Predictions of a model fitted to DFT for real and hypothetical materials (not simulated directly)

Crystal & Method & Remark & Result \\
\hline
InAs/In₀.₄₃₇₅Al₀.₅Ga₀.₀₆₂₅As₀.₇₅P₀.₂₅ heterojunction on a (001) InP substrate & ML-HSE06 + spin-orbit coupling & this method failed a lab check & barrier height for electrons going from InAs to In₀.₄₃₇₅Al₀.₅Ga₀.₀₆₂₅As₀.₇₅P₀.₂₅ 0.80 eV \\
Zn(0001) on In2O3(11−20) (corundum structure) & ML-r2SCAN+rVV10 with HSE06 band edges & - & n-type Schottky barrier -0.59 eV \\